# Surrogate-model predictions for known or invented materials (not first-principles results)

| Compound | Space group | System | Theory | Remark | Defect formation energy E^f for a mid-gap Fermi level [eV] |
|---|---|---|---|---|---|
| Ag2InBS4 | I-4 | Zn on In's site, in the growth that favours it most | ML-r²SCAN with HSE06 band edges | further charges may be stable | 0.0 |